Approximate values: calculated results with some random noise added.

Method: approximate r2SCAN+rVV10; property: unrelaxed work of separation W_sep; structure: Ti (0001)/monolayer InSe (remark: the sheet didn't stay whole); value: about 4.99 J/m^2.
The approximate r2SCAN+rVV10 with HSE06 band edges functional places the valence band offset ΔE_v (positive if lower in BaSrTi2O6) for a zinc-blende AlSb (110)/tetragonal BaSrTi2O6 (100) [perovskite (110)] junction at 3.0 eV.
Question: For a cubic ZrO2 (110)/zinc-blende BeTe (110) junction, what is the conduction band offset ΔE_c (positive if lower in BeTe) in approximate r2SCAN+rVV10 with HSE06 band edges? Answer: about 0.12 eV.
The approximate DFT (r2SCAN) value of the lowest energy found relative to the nearest-neighbour configuration for defects 4.75 Å apart in charge state 0 for F on O's site next to Y on Zr's site in HfZrO4 (Pc, an ordered alloy) is about 0.1 eV.
This section concerns migration of the Pt interstitial in θ-aluminium oxide (net charge 0), whose upper-bound estimate of the three-dimensional migration energy barrier in approximate DFT (r2SCAN) is 3.70 eV.
